Surrogate-model predictions

1. Pm-3m FeCo(110) on Pnma HfSi(001): ML-r2SCAN+rVV10 work of separation 3.49 J/m²
2. film of P6_3/mmc V2GaC(0001) on I-42d CuPN2(110): ML-r2SCAN+rVV10 (remark: this method failed a lab check: work of separation) work of separation 4.04 J/m²
3. Pnma Ru2Si(100) on I4/mmm Tb2O2Te(102): ML-r2SCAN+rVV10 (remark: this method failed a lab check: work of separation) work of separation 2.21 J/m²
4. P3221 SiO2(10-10) on P-3m1 SrMg2Bi2(0001): ML-r2SCAN+rVV10 work of separation 2.1 J/m²
5. film of P4_2/nmc Nb4O5(201) on Fm-3m NbC(100): ML-r2SCAN+rVV10 work of separation 1.62 J/m²
6. film of Im-3m Ta(100) on Fm-3m NbC(100): ML-r2SCAN+rVV10 work of separation 5.32 J/m²
7. film of Pm-3m HoRh(111) on Fm-3m Li2Te(111): ML-r2SCAN+rVV10 (remark: this method failed a lab check: work of separation) work of separation 1.48 J/m²
8. film of P6_3/mmc CuS(0001) on Fm-3m TaN(100): ML-r2SCAN+rVV10 work of separation 2.22 J/m²
9. P21/m Ir4Si5(10-1) on Fm-3m Rh(111): ML-r2SCAN+rVV10 work of separation 4.25 J/m²
10. film of Fd-3m Si(110) on P2_13 FeSi(110): ML-r2SCAN+rVV10 work of separation 3.24 J/m²
11. R-3m Bi(0001) on I4/mcm Zr2Ni(110): ML-r2SCAN+rVV10 work of separation 2.25 J/m²
12. film of P-3m1 ZrS2(0001) on R-3 YI3(0001): ML-r2SCAN+rVV10 work of separation 0.21 J/m²
13. film of Pnma Ni2Si(001) on Cmc2_1 Mg2PN3(100): ML-r2SCAN+rVV10 (remark: this method failed a lab check: work of separation) work of separation 1.89 J/m²
14. film of Pm-3m Ba3SnO(100) on I-43d Bi4Ge3O12(100): ML-r2SCAN+rVV10 (remark: this method failed a lab check: work of separation) work of separation 2.09 J/m²
15. film of I4/mmm In(101) on F-43m BN(111)A: ML-r2SCAN+rVV10 (remark: this method failed a lab check: work of separation) work of separation 1.33 J/m²
16. film of P4_2/mnm IrO2(110) on C2/c LaNbO4(110): ML-r2SCAN+rVV10 (remark: this method failed a lab check: work of separation) work of separation 1.53 J/m²
17. P63/mmc MnSb(10-11) on Fm-3m YSe(100): ML-r2SCAN+rVV10 work of separation 1.38 J/m²
18. Pnma Nb2C(201) on Fm-3m YH2(111): ML-r2SCAN+rVV10 work of separation 2.49 J/m²
19. film of P6/mmm YSi2(10-10) on Fm-3m ScSb(100): ML-r2SCAN+rVV10 work of separation 1.15 J/m²
20. film of Pmmn Cu3Al(100) on Pmmn TaNi3(010): ML-r2SCAN+rVV10 work of separation 3.98 J/m²
21. Ni(111) bonded to Nb2C(01−11): ML-r2SCAN+rVV10 (remark: this method has passed no lab check, and failed one on pairs that react) work of separation 4.02 J/m²
22. film of Pm-3m TlCl(110) on P-43m Cu3NbS4(110): ML-r2SCAN+rVV10 work of separation 0.67 J/m²
23. film of P4/mmm FeNi(100) on I4/mcm W2B(001): ML-r2SCAN+rVV10 work of separation 4.88 J/m²
24. film of P-3m1 La2O2Se(0001) on Fm-3m MgO(100): ML-r2SCAN+rVV10 work of separation 0.64 J/m²